Machine-learning estimates, not calculations

Q: What does surrogate r²SCAN+rVV10 give for Sr(111) on MoSi2(101) (molybdenum disilicide structure) (remark: this method has passed no lab check, and failed one on pairs that react)?
A: The work of separation is 2.12 J/m².

Q: What does surrogate r²SCAN+rVV10 give for TiRe(111) (Pm-3m)/SmRh(111) (Pm-3m)?
A: The work of separation is 4.26 J/m².

Task: estimate the surrogate r²SCAN+rVV10 result for Fm-3m HfN(100) on Pnma NiSi(001).
Answer: work of separation 2.57 J/m²

Q: What does surrogate r²SCAN+rVV10 give for CrB(111) (Cmcm)/AgGaS2(101) (I-42d) (remark: this method failed a lab check: work of separation)?
A: The work of separation is 1.41 J/m².